formula; space group; functional; result
Zr5Se4; I4/mmm; ML-r²SCAN, from the Fermi surface; mean intraband plasma frequency 3.08 eV
I8NaV3; No. 12; ML-r²SCAN+U+rVV10; free-carrier plasma frequency 0.69 eV
Cu5GaPd2; No. 55; ML-DFT-r2SCAN; free-carrier plasma frequency 5.35 eV
Au3SbTe4; No. 31; ML-r²SCAN+rVV10; free-carrier plasma frequency 1.45 eV
GaPdScSe; No. 216; ML-DFT-r2SCAN; free-carrier plasma frequency 4.38 eV
Ni3PdV2; No. 25; ML-DFT-r2SCAN; free-carrier plasma frequency 3.64 eV
Co12Fe2IrMn8Pt; No. 36; ML-r²SCAN, from the Fermi surface; mean intraband plasma frequency 3.25 eV
AsCrS4; No. 109; ML-DFT-r2SCAN; free-carrier plasma frequency 0.96 eV